Surrogate-model predictions for possibly hypothetical materials.

Q: What does ML-HSE06 give for ScMn2In2O8 (space group I-42d)?
A: The electronic permittivity is 5.36.